{"formula": "Pt4Pd", "sg": "I4/m", "xc": "ML-r2SCAN", "interband ε2 (2 eV)": 21.0}
{"formula": "Mg4Au5Bi", "sg": "P4/mmm", "xc": "ML-r2SCAN", "interband ε2 (2 eV)": 17.7}
{"formula": "Ti2Nb3Os3W2", "sg": "Pmm2, no. 25", "xc": "ML-r2SCAN", "interband ε2 (2 eV)": 33.9}
{"formula": "Pd2AgZn2", "sg": "C2/m, no. 12", "xc": "ML-r2SCAN", "interband ε2 (2 eV)": 8.6}
{"formula": "Y2Zn16Al", "sg": "R3m", "xc": "ML-r2SCAN", "interband ε2 (2 eV)": 35.2}
{"formula": "Sr3Au4Sb2", "sg": "C2/m, no. 12", "xc": "ML-r²SCAN+rVV10", "interband ε2 (2 eV)": 17.6}
{"formula": "Dy2Ti2O5Te2", "sg": "I4/mmm, no. 139", "xc": "ML-r2SCAN", "interband ε2 (2 eV)": 1.90}
{"formula": "YRhGaSb3", "sg": "P4/nmm", "xc": "ML-r²SCAN+rVV10", "interband ε2 (2 eV)": 19.7}